Estimates for ideal, clean interfaces

ML-estimated r²SCAN+rVV10 run on Fm-3m Ni(111) on I41/a BaWO4(101) (remark: this method failed a lab check: work of separation) finished: work of separation = 0.6 J/m²
ML-estimated r²SCAN+rVV10 run on P2₁/m HfTe₃(001)/P4/mmm MnPt(001) interface finished: work of separation = 2 J/m²
ML-estimated r²SCAN+rVV10 run on Fm3̄m NdS(100)/P6₃/mmc Be(0001) interface finished: work of separation = 1.5 J/m²
ML-estimated r²SCAN+rVV10 run on P63/mmc VP(10-10) on P63cm YInO3(10-10) (remark: this method failed a lab check: work of separation) finished: work of separation = 1.4 J/m²
ML-estimated r²SCAN+rVV10 run on Fm3̄m HfC(100)/P4/mbm Nb₃Si₂(100) interface finished: work of separation = 2.7 J/m²